- OsNi3 (space group P63/mmc), (10-12) surface: ML-r²SCAN work function Φ 4.93 eV
- tetragonal Bi2SmLi(001) slab (space group No. 129): ML-r²SCAN work function Φ 3.95 eV
- monoclinic TiRhS(001) slab (space group No. 14): ML-r2SCAN+rVV10 work function Φ 4.44 eV
- orthorhombic V2Ta2TiB6(112) slab (space group No. 65): ML-r²SCAN work function Φ 4.49 eV